ML-DFT-r2SCAN predicts that La6PdRh3 (R3) has a shear modulus of 12.1 GPa. ML-r2SCAN+rVV10 predicts that the Cu3Au(111)–WSi2N4 monolayer interface has a unrelaxed work of separation of 0.45 J/m². ML-r2SCAN+U gives O8PdSc4 (Cmmm) a mean electron mass of 1.47 electron masses. ML-DFT-r2SCAN predicts that a dilute Ni solute in Ge (I41/amd) has a heat of solution from its element of 0.30 eV.